Surrogate-model predictions

crystal & system & functional & remark & transition level above valence band (0/-1) [eV] \\
\hline
zircon-type ZrSiO4 & Mg substituting for Si paired with interstitial N & surrogate HSE06 & shallow levels aren't counted & 2.81 \\
cuprite Cu2O & Fe_Cu substitutional defect and one Ca atom in place of a host Cu atom on neighbouring sites & surrogate HSE06 & shallow levels aren't counted & 1.97 \\